Estimates for ideal, clean interfaces

We ran estimated r2SCAN+rVV10 on a film of CsCl-type ThTe(110) on cubic BaTe(100) (remark: this method failed a lab check: work of separation) and found that its work per unit area to separate the interface into two free surfaces is 0.65 J m⁻².
We ran estimated r2SCAN+rVV10 on a film of A15 Nb3Te(110) on cubic CsBr(110) (remark: this method failed a lab check: work of separation) and found that its work per unit area to separate the interface into two free surfaces is 0.72 J m⁻².
When a film of hexagonal Hf(10-10) on CaFe2O4-type SrIn2O4(101) is calculated with estimated r2SCAN+rVV10 (remark: this method failed a lab check: work of separation), the work per unit area to separate the interface into two free surfaces is 3.56 J m⁻².
When R-3c Ga2O3(0001) on R-3m UO2F2(0001) is calculated with estimated r2SCAN+rVV10, the work per unit area to separate the interface into two free surfaces is 0.38 J m⁻².